These calculated values have been blurred a little, so none is exact

{"formula": "GaN", "case": "vacancy-tin pair (V(N)–Sn(Ga))", "xc": "approximate DFT-HSE06", "E_bind (Sn(Ga)⁺¹ + V(N)⁺¹ -> (Sn(Ga)-V(N))⁺², positive if bound) [eV]": -0.19}
{"formula": "ordered Hf0.5Zr0.5O2", "sg": "Pc", "case": "vacancy-tantalum pair (V(Hf)–Ta(Hf)), an ordered alloy", "xc": "approximate DFT-HSE06", "remark": "v_Hf can rearrange into a lower defect", "E_bind (Ta(Hf)⁺¹ + V(Hf)⁻⁴ -> (Ta(Hf)-V(Hf))⁻³, positive if bound) [eV]": 0.75}
{"formula": "CaF2", "sg": "Fm-3m", "case": "hydrogen-yttrium pair (H(i)–Y(Ca))", "xc": "approximate DFT-HSE06", "remark": "the host may rearrange around Y_Ca–H_i(-1); the host may rearrange around Y_Ca–H_i(-2)", "(−1/−2) thermodynamic transition level below the conduction band edge [eV]": 0.04}
{"formula": "InGaZnO4", "sg": "P2/m", "case": "oxygen self-interstitial, an ordered alloy", "xc": "approximate DFT-HSE06", "(+1/0) thermodynamic transition level above the valence band edge [eV]": 1}
{"formula": "4H-SiC", "sg": "P63mc", "case": "vanadium (V, which isn't a vacancy) on Si's site next to a vacancy of C", "xc": "approximate DFT-HSE06", "E_bind (neutral defects, positive if bound) [eV]": 2.38}
{"formula": "bixbyite In2O3", "case": "sulfur interstitial migration, 2+ charge state", "xc": "approximate DFT-r2SCAN", "barrier to long-range migration in three dimensions [eV]": 1.28}
{"formula": "2H-WSe2", "case": "hydrogen-rhenium pair (H(i)–Re(W))", "xc": "approximate DFT-HSE06", "(+2/+1) thermodynamic transition level below the conduction band edge [eV]": 0.82}
{"formula": "monoclinic HfO2", "sg": "P21/c", "case": "barium-aluminum pair (Ba(Hf)–Al(Hf))", "xc": "approximate DFT-HSE06", "E_bind (Al(Hf)⁻¹ + Ba(Hf)⁻² -> (Al(Hf)-Ba(Hf))⁻³, positive if bound) [eV]": 0.39}
{"formula": "Cu2O", "sg": "Pn-3m", "case": "H migration by the interstitial mechanism, cuprite, charge -1", "xc": "approximate DFT-r2SCAN", "remark": "The lowest form's or the saddle's largest moves, in the smaller cell and then in HSE06, add up to over 0.8 Å, so HSE06's value is less sure", "barrier to long-range migration in three dimensions [eV]": 0.15}
{"formula": "hexagonal GeO2", "case": "hydrogen-vacancy pair (H(i)–V(Ge))", "xc": "approximate DFT-HSE06", "remark": "v_Ge–H_i can rearrange into a lower defect; v_Ge can rearrange into a lower defect", "E_bind (V(Ge)⁻¹ + H(i)⁺¹ -> (V(Ge)-H(i))⁰, positive if bound) [eV]": 2.78}
{"formula": "AlN", "case": "scandium-germanium pair (Sc(Al)–Ge(Al))", "xc": "approximate DFT-HSE06", "remark": "some electrons of Ge_Al–Sc_Al(-2) may be the host's own", "(−1/−2) thermodynamic transition level above the valence band edge [eV]": 6.18}
{"formula": "diamond cubic Si", "sg": "Fd-3m", "case": "B on Si's site next to N on Si's site", "xc": "approximate DFT-HSE06", "E_bind (B(Si)⁻¹ + N(Si)⁺¹ -> (B(Si)-N(Si))⁰, positive if bound) [eV]": 0.39}
{"formula": "zinc blende BN", "case": "vacancy-carbon pair (V(N)–C(B))", "xc": "approximate DFT-HSE06", "remark": "C_B–v_N can rearrange into a lower defect; v_N can rearrange into a lower defect", "E_bind (C(B)⁺¹ + V(N)⁻¹ -> (C(B)-V(N))⁰, positive if bound) [eV]": 2.92}
{"formula": "α-Al2O3", "sg": "R-3c", "case": "calcium-carbon pair (Ca(Al)–C(O))", "xc": "approximate DFT-HSE06", "(+1/−1) thermodynamic transition level above the valence band edge [eV]": 3.62}
{"formula": "C", "sg": "Fd-3m", "case": "Co migration by the interstitial mechanism, diamond-cubic, charge +1, unpaired electrons: 2", "xc": "approximate DFT-HSE06", "barrier to long-range migration in three dimensions [eV]": 1.17}
{"formula": "2H-MoS2", "sg": "P63/mmc", "case": "oxygen-nitrogen pair (O(S)–N(S))", "xc": "approximate DFT-HSE06", "E_bind (Fermi level in the middle of the gap, positive if bound) [eV]": 0.35}